Estimated by a model fitted to DFT

rhombohedral antimony(0001) on hexagonal titanium diboride (10-11) by ML-predicted r²SCAN+rVV10 => work of separation 1.1 J/m²
Fd-3m HfMo2(110) on Fd-3m LuIr2(100) by ML-predicted r²SCAN+rVV10 => work of separation 4.8 J/m²
tetragonal FeNi(101) on monoclinic zirconium trisulfide (001) by ML-predicted r²SCAN+rVV10 (remark: this method failed a lab check: work of separation) => work of separation 2 J/m²
hexagonal ZrNi3(10-11) on monoclinic manganese phosphorus trisulfide (001) by ML-predicted r²SCAN+rVV10 (remark: this method failed a lab check: work of separation) => work of separation 2.1 J/m²